Machine-learning estimates, not calculations

Within ML-estimated DFT-HSE06, Ta migration by the interstitial mechanism in Si3N4 (P63/m) (β-phase, charge 0) is found to have a migration barrier of 1.06 eV.
Gaᵢ migration in zircon-type ZrSiO₄ (charge state +1) was studied in ML-estimated DFT-r2SCAN, where its migration barrier equals 0.18 eV.